Surrogate-model predictions

With estimated r2SCAN+rVV10, we obtain for a trigonal La2O2Se(0001)/tetragonal ZrO2(100) junction a work of separation of 2.1 J m⁻².
Calculations on P-6m2 MoC(11-20) on Fm-3m HfC(100) with estimated r2SCAN+rVV10 yield a work of separation of 2.6 J m⁻².
With estimated r2SCAN+rVV10, we obtain for an orthorhombic BaCu2S2(001)/cubic Li2Te(111) junction a work of separation of 0.7 J m⁻².
Calculations on a cubic Ni3Si(100)/tetragonal ZnGeP2(100) junction with estimated r2SCAN+rVV10 (remark: this method failed a lab check: work of separation) yield a work of separation of 2.9 J m⁻².
Calculations on an orthorhombic ZrPtGe(100)/cubic TaN(100) junction with estimated r2SCAN+rVV10 yield a work of separation of 2.7 J m⁻².
Calculations on a tetragonal HfSiS(001)/trigonal La2O2Se(01-11) junction with estimated r2SCAN+rVV10 (remark: this method failed a lab check: work of separation) yield a work of separation of 0.5 J m⁻².
With estimated r2SCAN+rVV10, we obtain for a cubic Rh(111)/tetragonal NbTe4(111) junction a work of separation of 2.4 J m⁻².
Calculations on a W(100) [Im-3m]/rhombohedral RbLaSe2(0001) junction with estimated r2SCAN+rVV10 (remark: this method failed a lab check: work of separation) yield a work of separation of 0.3 J m⁻².